amorphous Hf₀.₅La₀.₂₆Zr₀.₁₆Al₀.₀₈O₁.₈₃ / ML-r²SCAN+rVV10 (remark: a learned potential made the glass) / tensile modulus 121 GPa
amorphous La₀.₆₃Sn₀.₀₅Te₀.₃₂ / ML-r²SCAN+rVV10 (remark: a learned potential made the glass) / tensile modulus 41.2 GPa